Estimates, from a fitted model

# ML-estimated energy gap [electron volts]; ML-estimated enthalpy of formation from the elements [eV/atom]; ML-estimated thermal conductivity [W/(m K)]; ML-estimated θ_D [kelvins]
Al0.81B0.19N is 5.89 -1.51 12 947
Bi2La8S14.25Se0.75 is 1.71 -2.00 0.75 263
Al0.1In0.318Ga0.37Fe0.212As is 0.81 -0.30 3.3 276
Ba2PtSb2O6 is 2.09 -2.03 1.7 240
CdTe0.9S0.1Sb0.01 [F-43m, no. 216] is 1.44 -0.51 2.0 161
Sn0.05TePb0.95 is 0.25 -0.36 1.8 171
Ca2Ti0.04Si0.96O4 is 6.01 -3.42 3.5 594
In0.55Ga0.45P is 1.89 -0.42 16 352
Li0.25K0.75AlPO5H is 7.82 -2.64 2.4 593
Na3S3Cl is 2.80 -1.20 1.2 271
NaCs0.06K1.94PO4 is 6.13 -2.52 1.2 376
EuSbO4 is 3.71 -2.57 6.2 407
Cs2SnI5.13Cl0.87 [Fm-3m, no. 225] is 1.41 -1.16 0.39 101
Co3Zn3H4P6O23 is 4.18 -2.05 2.4 469
SnSrRb2O4 is 3.85 -2.20 2.2 344
Sr1.16Ba0.84YNbO6 is 3.92 -3.41 2.1 452